Assume the ML-estimated volume per atom of Rb2Bi4S7 (P21/c) is 28 Å³.